Neural-network predictions (not simulated directly).

tetragonal In2TeO2 (space group I4_1md), carriers: electrons by ML-HSE06 with spin-orbit coupling where it matters, over all directions => electron effective mass m* 0.188 m0